A H interstitial defect in Al2MgGeN4 (I-42m) was studied in ML-r2SCAN, against HSE06's band edges, where its energy separation between the deepest defect level and the nearest band edge equals 1.21 eV.